A fitted model's guesses for real and hypothetical materials (not first-principles results)

CaSnO3 (space group R-3), interstitial H | an ML model of the study of a defect (r²SCAN, against HSE06's band edges) (remark: further charges may be stable) | ΔH_f of the defect at E_F = E_VBM + E_g/2 in its most favorable growth limit: 0.23 eV
ZnSe (space group No. 186), Nd_Zn | an ML model of the study of a defect (r²SCAN, against HSE06's band edges, with one trapped carrier's self-interaction removed) (remark: further charges may be stable) | ΔH_f of the defect at E_F = E_VBM + E_g/2 in its most favorable growth limit: 1.26 eV
TiFeRuSi (space group No. 216), Al_Si, growth conditions most conducive to defect formation | ML-r²SCAN with HSE06 band edges (remark: further charges may be stable) | ΔH_f (E_F = E_VBM + E_g/2): -0.47 eV
Ca4Cd3GeSe8 (space group No. 63), V_Se, growth conditions most conducive to defect formation | ML-r²SCAN+rVV10 with HSE06 band edges (remark: further charges may be stable) | ΔH_f (E_F = E_VBM + E_g/2): 2.05 eV
SrScRhS4 (space group P21/c), Nd on Sc's site, in the growth that favours it most | ML-r²SCAN with HSE06 band edges (remark: further charges may be stable) | ΔH_f (E_F = E_VBM + E_g/2): 0.68 eV
ordered MgGeAs1.5P0.5 (space group No. 5), P_i, growth conditions most conducive to defect formation | ML-r²SCAN+rVV10 with HSE06 band edges (remark: further charges may be stable) | ΔH_f (E_F = E_VBM + E_g/2): 2.50 eV
ordered Ga0.5In0.5Sb (space group No. 115), V_In, growth conditions most conducive to defect formation | ML-r²SCAN+rVV10 with HSE06 band edges (remark: further charges may be stable) | ΔH_f (E_F = E_VBM + E_g/2): 1.99 eV
Dy2O2(SO4) (space group No. 15), V_S, growth conditions most conducive to defect formation | ML-r²SCAN with HSE06 band edges (remark: further charges may be stable) | ΔH_f (E_F = E_VBM + E_g/2): 3.52 eV